Properties predicted by machine learning for known or invented materials (not calculations).

Compound  Symmetry  Case  Theory  Remark  Result
tantalum trialuminide/a-ZrO<sub>2</sub> gate stack, interfacial oxygen 4.5 nm⁻²  -  -  ML-DFT (r2SCAN)  a learned potential made the glass  unrelaxed work of adhesion 2.89 J m-2
Li<sub>2</sub>ZnC<sub>7</sub>  Cmmm  neutral zinc vacancy (V<sub>Zn</sub>), at the Zn-rich extreme  ML-DFT (r2SCAN)  -  E<sub>form</sub> 1.01 eV